Machine-learning estimates, not calculations

Task: estimate the surrogate HSE06 result for a complex of a Fe_Zr substitution and K replacing a Zr atom in m-ZrO2 (remark: shallow levels aren't counted).
Answer: ε(-3/-4) − E_V 2.31 eV

Q: What does ML-HSE06 give for the Si-on-Hf substitution directly beside Be at a site normally held by Hf in monoclinic HfO2 (P21/c) (remark: shallow levels aren't counted)?
A: The -3/-4 level, VBM-referenced is 5.43 eV.

Task: estimate the ML-predicted HSE06 result for substitutional Ge on the Y sublattice beside Cu in place of one Y atom in cubic Y2O3 (Ia-3) (remark: shallow levels aren't counted).
Answer: -1/-3 level relative to the VBM 4.12 eV

Q: What does ML-estimated HSE06 give for a missing indium atom beside a K_Ga substitution in crystalline InGaZnO4, with Ga and Zn ordered in rows (remark: shallow levels aren't counted)?
A: The ε(0/-1) referenced to the valence band edge is 1.35 eV.

Q: What does estimated HSE06 give for the 1NN complex of the Cu interstitial with a vacancy on the O sublattice in cubic Sc2O3 (Ia-3) (remark: shallow levels aren't counted)?
A: The +2/+1 charge-state transition energy above the VBM is 3.14 eV.

Task: estimate the estimated HSE06 result for a Mo_Al substitution next to Te substituting for O in alpha-Al2O3 (R-3c) (remark: shallow levels aren't counted).
Answer: ε(+1/0) referenced to the valence band edge 4.47 eV

Task: estimate the surrogate HSE06 result for the nearest-neighbour pair of P substituting for C and the Cu interstitial in 4H-SiC (P63mc) (remark: shallow levels aren't counted).
Answer: +2/0 ionization level above the VBM 2.13 eV

Task: estimate the ML-estimated HSE06 result for the C_O-N_O complex in quartz-type GeO2 (remark: shallow levels aren't counted).
Answer: 0/-1 ionization level above the VBM 4.31 eV

Q: What does ML-HSE06 give for Zn in place of one In atom paired with a Be_i interstitial in bixbyite In2O3 (remark: shallow levels aren't counted)?
A: The transition level above valence band (+2/+1) is 0.04 eV.

Task: estimate the surrogate HSE06 result for a complex of scandium replacing a boron atom and a nickel atom at an interstitial site in BN (F-43m) (remark: shallow levels aren't counted).
Answer: ε(+2/+1) − E_V 0.97 eV

Q: What does estimated HSE06 give for one Mg atom in place of a host W atom in the first coordination shell of Ta occupying one W site in bulk 2H-WSe2 (remark: shallow levels aren't counted)?
A: The thermodynamic charge transition level (-2/-3) from the valence band is 1.26 eV.

Q: What does surrogate HSE06 give for the nearest-neighbour configuration of the C interstitial and C substituting for Si in α-quartz SiO2 (remark: shallow levels aren't counted)?
A: The transition level for -1/-2 relative to the VBM is 6 eV.

Q: What does estimated HSE06 give for interstitial chlorine beside zinc substituting for gallium in wurtzite GaN (remark: shallow levels aren't counted)?
A: The transition level above valence band (-1/-2) is 3.17 eV.

Q: What does ML-HSE06 give for substitutional Be on the Zn site with a vacant Zn site as its nearest neighbour in wurtzite ZnO (remark: shallow levels aren't counted)?
A: The energy of the -1/-2 transition above the valence band top is 1.38 eV.

Q: What does surrogate HSE06 give for the F_O-Sb_Mg complex in rock-salt MgO (remark: shallow levels aren't counted)?
A: The location of ε(+3/+2) above the valence band edge is 2.25 eV.

Task: estimate the ML-predicted HSE06 result for one Te atom in place of a host Ge atom and S substituting for Ge on neighbouring sites in diamond-cubic Ge (Fd-3m) (remark: shallow levels aren't counted).
Answer: E(+2/0) − E_VBM 0.65 eV

Q: What does surrogate HSE06 give for a single Si atom replacing Al and Sb substituting for La on neighbouring sites in rhombohedral LaAlO3 (remark: shallow levels aren't counted)?
A: The transition level above valence band (+1/-1) is 4.5 eV.

Task: estimate the ML-estimated HSE06 result for the Si_As-Ta_Ga complex in zinc-blende GaAs (F-43m) (remark: shallow levels aren't counted).
Answer: (0/-1) level measured from the valence band maximum 1.31 eV

Q: What does estimated HSE06 give for a nearest-neighbor pair of selenium in place of one oxygen atom and selenium at an oxygen site in tetragonal SrTiO3 (remark: shallow levels aren't counted)?
A: The ε(+6/+4) − E_V is 0.79 eV.

Q: What does surrogate HSE06 give for the Co_i-F_i complex in c-Si (remark: shallow levels aren't counted)?
A: The E(+2/0) − E_VBM is 0.26 eV.

Q: What does estimated HSE06 give for a complex of a Sc atom occupying a Zn site and a vacancy on the Zn site in zinc-blende ZnS (F-43m) (remark: shallow levels aren't counted)?
A: The ε(+1/-1) − E_V is 0.58 eV.

Q: What does estimated HSE06 give for Y at a Hf site beside Mn replacing a Hf atom in HfSiO4 (I41/amd) (remark: shallow levels aren't counted)?
A: The thermodynamic -2/-3 level above the valence band is 4.24 eV.

Task: estimate the ML-predicted HSE06 result for the nearest-neighbour configuration of one Ga atom in place of a host O atom and the Mn-on-Ti substitution in rutile (TiO2) (remark: shallow levels aren't counted).
Answer: ε(+6/+5) − E_V 0.66 eV

Q: What does ML-predicted HSE06 give for a complex of the As-on-Al substitution and Sc on the Al sublattice at nearest-neighbour separation in wurtzite AlN (remark: shallow levels aren't counted)?
A: The +1/0 level relative to the VBM is 3.07 eV.

Task: estimate the ML-estimated HSE06 result for substitutional tin on the silicon sublattice next to tellurium on the oxygen site in ZrSiO4 (I41/amd) (remark: shallow levels aren't counted).
Answer: transition level above valence band (+1/0) 1.89 eV

Task: estimate the surrogate HSE06 result for a nearest-neighbor pair of a Be vacancy and Re replacing a Be atom in wurtzite BeO (P63mc) (remark: shallow levels aren't counted).
Answer: ε(+2/+1) referenced to the valence band edge 1.1 eV

Q: What does ML-estimated HSE06 give for Cl on As's site next to La on Ga's site in In0.5Ga0.5As, with In and Ga in alternate (001) planes (the real alloy is mostly random) (remark: shallow levels aren't counted)?
A: The +1/0 charge-state transition energy above the VBM is 0.51 eV.

Q: What does estimated HSE06 give for Ti substituting for Sn adjacent to Cd at a site normally held by Sn in rutile SnO2 (P42/mnm) (remark: shallow levels aren't counted)?
A: The thermodynamic charge transition level (+1/0) from the valence band is 0.41 eV.

Task: estimate the surrogate HSE06 result for the V_O defect paired with a single K interstitial at nearest-neighbour distance in orthorhombic Si2N2O (remark: shallow levels aren't counted).
Answer: thermodynamic +3/+1 level above the valence band 0.58 eV

Task: estimate the ML-predicted HSE06 result for substitutional P on the Hf sublattice beside Al at a Hf site in Hf0.5Zr0.5O2 in hafnia's polar orthorhombic form, with Hf and Zr in alternate (001) planes (remark: shallow levels aren't counted).
Answer: E(0/-2) − E_VBM 4.43 eV

Q: What does surrogate HSE06 give for a Te_N substitution beside I on the N site in β-Si3N4 (remark: shallow levels aren't counted)?
A: The E(+3/+1) − E_VBM is 2.91 eV.

Task: estimate the estimated HSE06 result for F on P's site next to Sc on In's site in zinc-blende InP (remark: shallow levels aren't counted).
Answer: transition level above valence band (+1/0) 0.94 eV